* GdTe (Fm-3m): ML-r²SCAN (remark: without LO-TO splitting) top zone-centre optical mode 140 cm-1
* Ti4Te5 (I4/mmm, tetragonal), (301) face: ML-r2SCAN+rVV10 electron work function 4.30 eV
* GdNi7O12 (Im-3): ML-r2SCAN+U predicted E_gap 0.00 eV
* PuTiF7 (P21, monoclinic), (103) face, from the bulk band edges: ML-HSE06 IP 7.89 eV
* Pt2Si(112) (ThH2 structure) with an Ag(111) overlayer: ML-r2SCAN+rVV10 (remark: this method failed a lab check) W_sep 2.43 J/m^2
* Li2B6ClO9F (P21/c, monoclinic): ML-HSE06 electronic part of the relative permittivity (εel) 2.32
* Ca5Sn2N3 (R-3m): ML-r²SCAN bulk modulus B0 63 GPa
* YSc3P4 (P2/c), (110) surface: ML-r²SCAN IP 4.52 eV